tetragonal Mg<sub>8</sub>ZnGa<sub>5</sub> intermetallic (I-4) | ML-DFT-r2SCAN | negative of the ratio of the real to the imaginary part of the permittivity at 633 nm 1.48